Approximate values from a learned model for real and hypothetical materials (not calculations)

Q: What does ML-r²SCAN give for a neutral vacancy on the oxygen sublattice in scandium tantalate in P2/c (O-rich growth conditions)?
A: The ΔE_f is 6.62 eV.

Task: estimate the ML-r²SCAN+rVV10 result for AcPrSc6S12 in Pna21.
Answer: average LTC at 300 K excluding isotope scattering, from r2SCAN Boltzmann transport calculations 1.57 W/(m K)

Task: estimate the ML-r²SCAN result for Li4CaRu2O11 in I4/mmm.
Answer: ΔE_f -1.45 eV/atom

Q: What does ML-HSE06 + spin-orbit coupling give for the interface of In0.375Al0.5Ga0.125N with In0.125Al0.375Ga0.5N, coherently strained to (0001)-oriented GaN (remark: this method failed a lab check)?
A: The conduction band offset ΔE_c (positive if lower in In0.375Al0.5Ga0.125N) is 0.56 eV.